- Ba3Sb2Se7 [No. 15]: ML-r²SCAN+rVV10 estimated band-gap energy 1.62 eV